Estimates for ideal, clean interfaces

Crystal, Functional, Remark, Result
tetragonal Nb5Te4(100)/CsCl-type NdCd(110), ML-r²SCAN+rVV10, -, ideal work of separation (W_sep) 1.1 J/m²
rhombohedral SmSI(0001)/β-YSF(0001), ML-r²SCAN+rVV10, -, ideal work of separation (W_sep) 0.3 J/m²
hcp lutetium(0001)/rhombohedral Ba3Nb2O8(0001), ML-r²SCAN+rVV10, this method failed a lab check: work of separation, ideal work of separation (W_sep) 0.8 J/m²
cubic iron(110)/cubic Ir3Ge7(110), ML-r²SCAN+rVV10, -, ideal work of separation (W_sep) 3.6 J/m²
cubic ZrRh3(110)/hexagonal titanium diboride (10-12), ML-r²SCAN+rVV10, -, ideal work of separation (W_sep) 4.9 J/m²
MoSi2-type TaNi2(112)/pyroxene-type BiGaO3(100), ML-r²SCAN+rVV10, this method failed a lab check: work of separation, ideal work of separation (W_sep) 2.7 J/m²
R-3c ZnCO3(10-14) on R-3c TeO3(10-11), ML-r²SCAN+rVV10, -, ideal work of separation (W_sep) 0.7 J/m²
scandium(0001) on Al-terminated 211 MAX-structured Ti2AlC(0001), ML-r²SCAN+rVV10, "this method has passed no lab check, and failed one on pairs that react", separation work 3 J/m²